Formula	Space group	System	Method	Remark	Result
InAlP (In content 75%)/AlGaAs (Al content 12.5%) heterojunction grown on GaAs(110)	-	-	ML-HSE06 + spin-orbit coupling	this method failed a lab check	valence-band edge of In₀.₇₅Al₀.₂₅P above that of Al₀.₁₂₅Ga₀.₈₇₅As -0.4 eV
Sc₁₁Ta₃O₂₄	P1	-	ML-r2SCAN+rVV10	-	estimated VBM–CBM gap 4.1 eV
a-Al₂O₃ with a crystalline Hf₃TaN₄ overlayer	-	-	ML-r²SCAN	a learned potential made the glass	unrelaxed W_sep 1.0 J m⁻²
Sr₃Ga₃N₅	C2/c	-	ML-r²SCAN	-	mean κ_lat at 300 K with no phonon–isotope scattering (r2SCAN phonon BTE) 2.5 W/mK
Ba2CdGeAs4Se5	P4/nmm	interstitial As	ML-HSE06	further charges may be stable	(+/0) charge transition level above the VBM 0.7 eV
La₂Sn₅/Ge(111) contact	-	-	ML-r2SCAN with HSE06 band edges	this method failed a lab check	Schottky barrier height for electrons 0.5 eV
TaN(100) (Fm3̄m)/ZnTiO₃(0001) (R3̄), coincidence cell 2	-	-	ML-r2SCAN+rVV10 with HSE06 band edges	this method failed a lab check	Schottky barrier height for electrons 0.5 eV
NbTa₃O	P4/mmm	-	ML-PBEsol	-	shear modulus 87 GPa
gallia	C2/m	C at the Ga position	ML-HSE06	further charges may be stable	(+/0) charge transition level above the VBM 4.1 eV
glassy LaBaTaOx (La:Ba:Ta = 46:37:17)	-	-	ML-r²SCAN	a learned potential made the glass	static dielectric constant 20
amorphous Si75Ti13Ta12 oxide	-	-	an ML model of a learned potential	-	mass density ρ_m 2.9 g cm⁻³
Ra₂Sn₅Se₄S₅	C2/m	(001) surface, from the bulk band edges	ML-r2SCAN+rVV10	-	VBM depth below vacuum 4.9 eV
FeTiSbO₆	P3̄1c	-	ML-r2SCAN and PBEsol+U	-	static dielectric constant 33
Sc2FeAs5B2	P4/mbm	(110) surface	ML-RPBE	-	RPBE adsorption energy of O -0.5 eV
CsNaMg2As2	P4mm	(001) surface	ML-RPBE	-	RPBE adsorption energy of O 1.0 eV
Nb₂FeTaSn₂	Cc	-	ML-r²SCAN	-	optical dielectric constant 24
Ca₃Pd₄Zn₄	Immm	-	ML-r²SCAN	-	Drude plasma frequency 4.5 eV
MoO₂(100) (P4₂/mnm)/TaRu(110) (P4/mmm) junction, coincidence cell 3	-	-	ML-r2SCAN+rVV10	this method failed a lab check	work of separation per unit area 3.2 J m⁻²
Mo₃Si/diamond(110) contact	-	-	ML-r2SCAN with HSE06 band edges	this method failed a lab check	Schottky barrier height for electrons 4.3 eV
manganese metal	P6/mmm	isolated Cu solute atom	ML-r²SCAN	-	solution energy relative to the elemental solute 0.0 eV
LaMg₅Y₂	Immm	-	ML-r²SCAN	-	B_0 39 GPa
Al(O) alloy at 800 K	-	-	ML-r²SCAN	-	GB segregation free energy -0.3 eV
amorphous Ca73Zr15B12	-	-	ML-r²SCAN	a learned potential made the glass	energy of formation 0.1 eV/atom
In₀.₀₆₂₅Al₀.₁₈₇₅Ga₀.₇₅As/InGaP (In content 62.5%) heterojunction grown on AlAs₀.₆₂₅Sb₀.₃₇₅(001)	-	-	ML-HSE06 + spin-orbit coupling	this method failed a lab check	conduction-band edge of In₀.₆₂₅Ga₀.₃₇₅P above that of In₀.₀₆₂₅Al₀.₁₈₇₅Ga₀.₇₅As 0.1 eV
KNaZn₂As₂	P3̄m1	for T = 300 K	ML-r2SCAN+rVV10	-	lattice thermal conductivity κ_pure of isotopically pure material 3.2 W/mK
amorphous SiO2/HfO2 with an oxide layer of 75% Ra and 25% P	-	-	ML-r²SCAN	a learned potential made the glass; this method failed a lab check; the HfO2 is largely crystalline	shift in threshold voltage -1.10 V
glassy silicon strontium oxide (Sr/(Si+Sr) = 0.08)	-	-	ML-r²SCAN	a learned potential made the glass	static dielectric constant 4.7
TiC(100)/monolayer WSi₂N₄ junction	-	-	ML-r2SCAN+rVV10 with HSE06 band edges	this method failed a lab check	Schottky barrier height for electrons 1.4 eV
Li₄ZnAl₂	Cmcm	(100) surface	ML-r²SCAN	-	surface energy 0.8 J m⁻²
a-HfO₂ with a Sb₃Ru overlayer	-	-	ML-r²SCAN	a learned potential made the glass; this method failed a lab check	Φ_m,eff 4.7 eV
HfAs2O7	C2/c	(110) surface	ML-r²SCAN	-	surface energy 0.8 J m⁻²
Cs3Pb2(CO3)3I	P-1	-	ML-r²SCAN	-	effective mass (holes) 4 m_e